Approximate values from a learned model

When Rh(111) deposited on SnO(001) is calculated with ML-r²SCAN+rVV10 with HSE06 band edges, the electron barrier is -0.06 eV.